Approximate values from a learned model for real and hypothetical materials (not simulated directly)

Q: What does ML-r2SCAN+rVV10 give for NiSb(0001) grown on Pt6Si5(001) (remark: this method failed a lab check)?
A: The ideal work of separation is 3.5 J m⁻².

Q: What does ML-r2SCAN+rVV10 give for CoGa3(001) grown on GdGaO3(100) (remark: this method failed a lab check)?
A: The ideal work of separation is 1.5 J m⁻².

Q: What does ML-r2SCAN+rVV10 give for MgTiO3(10-14) grown on α-W(111), lattice match 4 (remark: this method failed a lab check)?
A: The ideal work of separation is 2.0 J m⁻².

Task: estimate the ML-r2SCAN+rVV10 result for Ti(10-10) grown on rhombohedral InSe(0001) (remark: this method failed a lab check).
Answer: ideal work of separation 2.5 J m⁻²

Q: What does ML-r2SCAN+rVV10 give for InGaSb2(112) [zincblende (110)] grown on Sm2O2Te(103) (remark: this method failed a lab check)?
A: The ideal work of separation is 0.6 J m⁻².

Task: estimate the ML-r2SCAN+rVV10 result for Pt(100) grown on Pt7Se2(10-1) (P21/c), lattice match 3 (remark: this method failed a lab check).
Answer: ideal work of separation 3.0 J m⁻²

Q: What does ML-r2SCAN+rVV10 give for NiSi2(111) grown on Er2O2Se(0001) (remark: this method failed a lab check)?
A: The ideal work of separation is 1.2 J m⁻².

Q: What does ML-r2SCAN+rVV10 give for Cu2ZnSnS4(001) grown on Ar(100) (remark: this method failed a lab check)?
A: The ideal work of separation is 0.1 J m⁻².

Q: What does ML-r2SCAN+rVV10 give for I4/mmm Pt2Si(100) on R-3c LaAlO3(01-12) (remark: this method failed a lab check)?
A: The ideal work of separation is 1.5 J m⁻².

Q: What does ML-r2SCAN+rVV10 give for GaSb(100) grown on FeF2(001) (remark: this method failed a lab check)?
A: The ideal work of separation is 0.9 J m⁻².

Task: estimate the ML-r2SCAN+rVV10 result for P4/mmm TiAl(001) on P43212 ZnP2(001), fit 2 (remark: this method failed a lab check).
Answer: ideal work of separation 2.9 J m⁻²

Task: estimate the ML-r2SCAN+rVV10 result for Ag(111) grown on Ga2AsP(100) [zincblende (110)] (remark: this method failed a lab check).
Answer: ideal work of separation 1.2 J m⁻²

Task: estimate the ML-r2SCAN+rVV10 result for KGa3(110) grown on CuGaSe2(110) (remark: this method failed a lab check).
Answer: ideal work of separation 0.9 J m⁻²

Task: estimate the ML-r2SCAN+rVV10 result for orthorhombic BaTiO3(010) grown on SrO(100) (remark: this method failed a lab check).
Answer: ideal work of separation 0.7 J m⁻²

Task: estimate the ML-r2SCAN+rVV10 result for PtSn(10-11) grown on RuP2(101) (remark: this method failed a lab check).
Answer: ideal work of separation 2.6 J m⁻²

Q: What does ML-r2SCAN+rVV10 give for BaMoO4(001) grown on Bi2GeO5(100) (remark: this method failed a lab check)?
A: The ideal work of separation is 1.1 J m⁻².

Task: estimate the ML-r2SCAN+rVV10 result for Mg(0001) grown on ScPtSb(110) (remark: this method failed a lab check).
Answer: ideal work of separation 1.6 J m⁻²

Q: What does ML-r2SCAN+rVV10 give for NiAl(110) grown on RuGe(100) (remark: this method failed a lab check)?
A: The ideal work of separation is 3.1 J m⁻².

Task: estimate the ML-r2SCAN+rVV10 result for NbPd3(101) grown on BaSnO3(110), lattice match 2 (remark: this method failed a lab check).
Answer: ideal work of separation 3.1 J m⁻²

Task: estimate the ML-r2SCAN+rVV10 result for CaTiO3(010) grown on Ge(111), lattice match 4 (remark: this method failed a lab check).
Answer: ideal work of separation 1.1 J m⁻²

Q: What does ML-r2SCAN+rVV10 give for Mg(0001) grown on KBr(100) (remark: this method failed a lab check)?
A: The ideal work of separation is 0.2 J m⁻².

Task: estimate the ML-r2SCAN+rVV10 result for Nb(110) grown on CuGaS2(110) (remark: this method failed a lab check).
Answer: ideal work of separation 2.6 J m⁻²

Q: What does ML-r2SCAN+rVV10 give for NbIr3(111) grown on Ca3SiO(110) (remark: this method failed a lab check)?
A: The ideal work of separation is 2.4 J m⁻².

Q: What does ML-r2SCAN+rVV10 give for K3Bi(0001) grown on trigonal SiO2(10-10) (remark: this method failed a lab check)?
A: The ideal work of separation is 1.4 J m⁻².

Q: What does ML-r2SCAN+rVV10 give for La2Hf2O7(110) grown on BaSnO3(110) (remark: this method failed a lab check)?
A: The ideal work of separation is 1.1 J m⁻².

Task: estimate the ML-r2SCAN+rVV10 result for W2C(010) grown on ZnGeP2(110) (remark: this method failed a lab check).
Answer: ideal work of separation 3.0 J m⁻²

Task: estimate the ML-r2SCAN+rVV10 result for Hf3Te2(001) grown on LiCl(100) (remark: this method failed a lab check).
Answer: ideal work of separation 0.3 J m⁻²

Q: What does ML-r2SCAN+rVV10 give for MoN(10-10) grown on La4Ti3O12(10-14) (remark: this method failed a lab check)?
A: The ideal work of separation is 1.9 J m⁻².

Task: estimate the ML-r2SCAN+rVV10 result for LaGaO3(001) grown on ZnGa2O4(100) (remark: this method failed a lab check).
Answer: ideal work of separation 3.3 J m⁻²

Q: What does ML-r2SCAN+rVV10 give for Ba2TiSi2O8(100) grown on Cu3TaS4(100) (remark: this method failed a lab check)?
A: The ideal work of separation is 0.8 J m⁻².

Q: What does ML-r2SCAN+rVV10 give for Pn-3m SiC2N4(100) on Fm-3m PbSe(100) (remark: this method failed a lab check)?
A: The ideal work of separation is 0.6 J m⁻².

Q: What does ML-r2SCAN+rVV10 give for I-42d SiO2(110) on R-3c AlF3(11-20), fit 3 (remark: this method failed a lab check)?
A: The ideal work of separation is 2.2 J m⁻².